Values estimated by a neural network for possibly hypothetical materials:

According to ML-r²SCAN with HSE06 band edges, interstitial Al in ZnAl2P2S [Pmn21] (in the growth that favours it most) (remark: further charges may be stable) has a formation energy at the VBM for charge state +2 of 0.59 eV.